{"formula": "amorphous Ge-P-Se-Sb (34 at.% P, 17 at.% Se and 4 at.% Sb, balance Ge)", "xc": "ML-r²SCAN with HSE06's shift", "remark": "a learned potential made the glass; this method failed a lab check", "predicted Tauc gap [eV]": 0.50}
{"formula": "amorphous SiScAlON (25.1 at.% Si, 8.5 at.% Sc, 3.3 at.% Al, 53.7 at.% O and 9.5 at.% N)", "xc": "ML-r²SCAN with HSE06's shift", "remark": "a learned potential made the glass; this method failed a lab check", "predicted Tauc gap [eV]": 5.26}
{"formula": "amorphous tungsten hafnium zirconium oxide (Hf/(W+Hf+Zr) = 0.32, Zr/(W+Hf+Zr) = 0.29)", "xc": "ML-r²SCAN with HSE06's shift", "remark": "a learned potential made the glass; this method failed a lab check", "predicted Tauc gap [eV]": 4.19}
{"formula": "amorphous silicon yttrium hafnium oxide (Y/(Si+Y+Hf) = 0.25, Hf/(Si+Y+Hf) = 0.15)", "xc": "ML-r²SCAN with HSE06's shift", "remark": "a learned potential made the glass; this method failed a lab check", "predicted Tauc gap [eV]": 6.29}